compound  space group  functional  result
Sr2Ga4AgAu  Cmmm  ML-r²SCAN  bulk modulus 57 GPa
(112̄0)-oriented ScAuAs surface  R3m  ML-r²SCAN  surface energy 0.9 J/m2